Estimates from a network trained on simulations for known or invented materials (not calculations):

tetragonal YPd5Ga2(110) surface (No. 139) was studied in ML-r2SCAN meta-GGA, where its electron work function equals 4.3 eV.

rhombohedral Sc6PuHf7N14(10-14) surface (No. 148) was studied in ML-r2SCAN meta-GGA, where its surface energy σ equals 1.6 J m⁻².

monoclinic Pt5As2(001) surface (No. 15) was studied in an ML model of the study of adsorption in HSE06+D4 (starting from r2SCAN's structures), where its H adsorption energy (HSE06+D4) equals -0.5 eV.

Within ML-r2SCAN meta-GGA, amorphous SiO2/HfO2 with an oxide layer of U, at 10.9×10¹⁴ cations/cm² (remark: a learned potential made the glass; this method failed a lab check; the HfO2 is largely crystalline) is found to have a ΔVth of -0.26 V.